Calculated results with some random noise added

Crystal & Symmetry & Case & Theory & Remark & Binding energy of the complex (($\mathrm{S_{N}}$–$\mathrm{H_{i}}$)$^{+2}$ formed from $\mathrm{S_{N}}^{+1}$ + $\mathrm{H_{i}}^{+1}$, energy released on pairing) [eV] \\
\hline
cubic boron nitride & F$\bar{4}$3m & complex of a H interstitial defect and a S substitutional on N & approximate HSE06 hybrid DFT & S_N–H_i(+2) is lower with its parts further apart & -0.79 \\